# Approximate values from a learned model for known or invented materials

Calculations on Si0.40625Ge0.59375/Si0.71875Ge0.28125 on Si(001) with ML-HSE06 with spin–orbit coupling (remark: this method failed a lab check) yield a hole barrier from the first layer into the second of 0.33 eV.

With ML-r2SCAN, we obtain for the rhombohedral Sr2CoTeO6 (11-20) surface (R-3, No. 148) a surface energy of 1.08 J/m2.

Calculations on In0.125Al0.875As/GaAs0.625P0.375 on Ge(110) with ML-HSE06 with spin–orbit coupling (remark: this method failed a lab check) yield an electron barrier from the first layer into the second of 0.03 eV.

With ML-HSE06, we obtain for NaBiW2O8 (C2/m) a static dielectric constant of 29.1.

Calculations on Os(0001) on LiF(110) (rock salt structure) with ML-r2SCAN+rVV10 with HSE06 band edges yield an electron barrier of 6.29 eV.

Calculations on Sb (0001) in contact with CaF2 (110) (fluorite structure) with ML-r2SCAN+rVV10 (remark: this method failed a lab check) yield a work of separation of 0.24 J/m².

With ML-r2SCAN, we obtain for Fe3N/Si (100) an interface energy of 2.21 J/m².

With ML-PBEsol, we obtain for the cubic Cu2ZrAl (331) surface (Fm-3m, No. 225) a work function of 4.06 eV.

Calculations on amorphous SiO2/HfO2 with an oxide layer of 75% W and 25% Ba with ML-r2SCAN (remark: a learned potential made the glass; this method failed a lab check; the HfO2 is largely crystalline) yield a threshold shift of -0.631 V.

Calculations on Ta2Si/ZnS (001) with ML-r2SCAN yield an interface energy of 1.14 J/m².

Calculations on O on F's site in AgSeO3F (P21) with ML-r2SCAN with HSE06 band edges (remark: further charges may be stable) yield a transition level above valence band (0/-1) of 1.42 eV.

With ML-r2SCAN with HSE06's shift, we obtain for amorphous Zr–Ag–Te–Se (10 at.% Zr, 8 at.% Ag, 64 at.% Te and 18 at.% Se) (remark: a learned potential made the glass; this method failed a lab check) a predicted Tauc gap of 0.56 eV.

Calculations on AlxGa1−xAs (x = 0.0625)/In0.125Al0.875As0.3125P0.6875 on Ge(110) with ML-HSE06 with spin–orbit coupling (remark: this method failed a lab check) yield an electron barrier from the first layer into the second of -0.05 eV.

Calculations on amorphous silicon titanium scandium aluminum oxide (Ti/(Si+Ti+Sc+Al) = 0.24, Sc/(Si+Ti+Sc+Al) = 0.24, Al/(Si+Ti+Sc+Al) = 0.2) with an ML model of a learned potential yield a density of 3.11 g/cm³.

With ML-r2SCAN, we obtain for triclinic PaTa2Ge3N9 (P-1, No. 2) a predicted band gap of 1.83 eV.

With ML-r2SCAN, we obtain for tetragonal CaAl4Sb2O12 (I4/m, No. 87) a mean linear thermal expansion at 300 K of 5.4 ppm/K.

With ML-PBEsol, we obtain for the (221) surface of Cu3Al (Pm-3n) a surface energy of 1.79 J/m2.

Calculations on triclinic PaHBr6 (P-1, No. 2) with ML-r2SCAN+rVV10 yield an electron effective mass of 25.4 m_e.

Calculations on neutral V_Se in tetragonal Sr4Bi2Se (I-42d, No. 122) (Se-rich) with ML-r2SCAN yield a formation energy of 4.84 eV.

Calculations on TiZr on amorphous ZrO2 with 2 O/nm² between them with ML-r2SCAN (remark: a learned potential made the glass; this method failed a lab check) yield an effective work function of 3.61 eV.

With ML-r2SCAN with hybrid band edges, we obtain for Ti0.8Nd0.2O1.9 on top of 4H-SiC (remark: a learned potential made the glass; this method failed a lab check; 4f levels left out) an electron barrier of -0.37 eV.

Calculations on the tetragonal CrAg12Mo3Pd48 (001) surface (P4/mmm, No. 123) with ML-r2SCAN yield a work function of 4.71 eV.

With ML-r2SCAN+rVV10, we obtain for triclinic C7H8CuIN2O (P-1, No. 2) a hole mass of 7.4 m_e.

With ML-PBEsol, we obtain for hexagonal TaFe2AlC2 (P63/mmc, No. 194) a bulk modulus of 230 GPa.

Calculations on Zr4RhMo12SbO48 (P31m) with ML-r2SCAN+rVV10 yield a formation energy of -2.31 eV/atom.

Calculations on amorphous Si38Zr37Ti25 oxide with ML-r2SCAN (remark: a learned potential made the glass) yield a static dielectric constant of 13.1.

With ML-r2SCAN, we obtain for Ga3Co2Ni5TeAs3P (C2) a formation energy of -0.30 eV/atom.

Calculations on BL CoSe with ML-r2SCAN+rVV10 (remark: this method failed a lab check) yield a work of separation of 0.380 J/m².

Calculations on rhombohedral Rb12Ba2Po3XeO9 (R-3m, No. 166) with ML-r2SCAN+rVV10 yield a predicted band gap of 1.15 eV.

With ML-r2SCAN+rVV10, we obtain for Pt (001) in contact with Mg-terminated KMgF3 (001) (cubic perovskite structure) (remark: this method failed a lab check) a work of separation of 0.59 J/m².

With ML-r2SCAN, we obtain for HfO2 with a Ta3Ir metal gate, with 7 interfacial O atoms per nm² (remark: a learned potential made the glass) a unrelaxed work of separation of 3.25 J/m².

Calculations on Ba7Ca16CuBr48 (Cm) with ML-r2SCAN0 yield a predicted band gap of 3.04 eV.